Estimated by a model fitted to DFT

Crystal; Method; Remark; Ideal work of separation [J/m2]
LaNi2(100) on top of TiC(100); ML-estimated r2SCAN+rVV10; -; 2.63
F-43m ZnSe(100) on Pnma La2TiO5(100); ML-estimated r2SCAN+rVV10; -; 1.18
TiO2(100) (P42/mnm) on top of NdBO3(011); ML-estimated r2SCAN+rVV10; -; 1.01
I4/mcm CoSn2(100) on P-62m Pd2Si(0001); ML-estimated r2SCAN+rVV10; -; 2.37
Co2MnSi(111) on top of YOF(0001); ML-estimated r2SCAN+rVV10; this method failed a lab check: work of separation; 1.02
AlInAs2(001) [zincblende (100)] on top of cubic CuI(100); ML-estimated r2SCAN+rVV10; -; 1.09
NbC(100) on top of ScSb(100); ML-estimated r2SCAN+rVV10; -; 0.86
Sn(101) on top of IrO2(101); ML-estimated r2SCAN+rVV10; -; 2.52